Estimated by a model fitted to DFT

At the surrogate DFT-r2SCAN level, migration of the Ni interstitial in rhombohedral TaLiO3 in R3c, rhombohedral (triply positive) shows a migration barrier of 2.07 eV.

At the ML-estimated DFT-HSE06 level, an As substitutional on N complexed with a Cd substitutional on Si in β-Si3N4 (remark: shallow levels aren't counted) shows a (2-/-) charge transition level below the CBM of 2.57 eV.